Learned estimates of DFT results for materials that may not exist

Within ML-r²SCAN, Sr2BiVO6 [Cmc2_1] (at 300 K) is found to have a v_median of heat-carrying phonons of 2.13 km s⁻¹.